# Learned estimates of DFT results for known or invented materials (not first-principles results)

ML-r²SCAN gives the (102) surface of HoMn2Al2 (I4/mmm) a WF of 3.76 eV.

ML-HSE predicts that C14H12CdN4O2S2 (P-1) has an optical permittivity ε_opt of 3.04.

ML-r²SCAN predicts that As2Mo2S3 (C2/m) has a formation energy of -0.55 eV atom⁻¹.

an ML model of a dielectric-dependent hybrid+SOC predicts that the junction between BaxPb1−xSnO3 (x = 0.5) and LaxY1−xScO3 (x = 0.5) grown on La0.5Bi0.5LuO3(001) (remark: this method failed a lab check) has a ΔEv (Ba0.5Pb0.5SnO3 relative to La0.5Y0.5ScO3) of -0.05 eV.

ML-r²SCAN gives Ni2HfSb (P63/mmc) an electrical resistivity at 300 K of 46.3 μΩ·cm.

an ML model of a learned potential gives a-Ge3S43Si54 a ρ of 2.32 g/cc.

ML-r2SCAN with HSE06 band edges predicts that a native phosphorus interstitial (P(i)) in AsMgPSn (I212121) (remark: further charges may be stable) has a (0/-) acceptor level above the valence band of 1.10 eV.

ML-r2SCAN+rVV10 gives monolayer MoSi2N4 on Al(110) a Wad (unrelaxed) of 0.28 J m⁻².